ML-r2SCAN and r2SCAN+rVV10 gives monoclinic Bi2Te2Se (space group P21/m, #11) an ε_inf of 24.7.
ML-r2SCAN+U and HSE06 predicts that monoclinic BaAcNdNiO5 (space group Cm, #8) has an ε_inf of 4.27.
ML-r2SCAN and r2SCAN+rVV10 predicts that rhombohedral ordered Mg0.75Cd0.25Cl2 (space group R-3m, #166) has an ε_inf of 2.89.
ML-DFT-r2SCAN predicts that orthorhombic Cs2SeOF4 (space group Cmcm, #63) has an ε_inf of 2.37.
ML-DFT-HSE06 predicts that triclinic Nd6Ge3As2Se16S (space group P-1, #2) has an ε_inf of 8.1.
ML-DFT-r2SCAN gives triclinic Zn2Be11S12 (space group P-1, #2) an ε_∞ (r2SCAN) of 5.43.
ML-r2SCANh predicts that Al2In4O9 (space group P-1) has an ε_inf of 3.67.
ML-DFT-HSE06 gives monoclinic TiSbCO5 (space group C2, #5) an ε_inf of 4.15.
ML-DFT-r2SCAN predicts that triclinic La8LuSc5Al2O24 (space group P-1, #2) has an ε_inf of 4.54.
ML-DFT-HSE06 predicts that Be2ZnAs4P2S12 (space group Cccm) has an ε_inf of 5.38.
ML-r2SCAN and r2SCAN+rVV10 gives Cd3MgTe4 (space group P-1) an ε_inf of 6.64.
ML-DFT-HSE06 gives orthorhombic Sr3B2N4 (space group Immm, #71) an ε_inf of 3.89.